Formula & Space group & Method & G-modulus [GPa] \\
\hline
Co$_3$Ag & I4/mmm & ML-r2SCAN & 61 \\
V4BeB2P2 & R-3 & ML-r2SCAN & 144 \\
Ti$_3$NbSn$_4$Pd$_8$ & Cmcm & ML-r2SCAN & 38.3 \\
SrMn$_3$Ge$_2$ & P4mm & ML-r2SCAN & 42.5 \\